ML-r2SCAN+rVV10 gives 1L-BiOI in contact with Au(111) a work of adhesion W_adh for rigid separation of 0.4 J/m^2. ML-r2SCAN+rVV10 predicts that 1L-phosphorene in contact with Cr(110) has a work of adhesion W_adh for rigid separation of 5.0 J/m^2.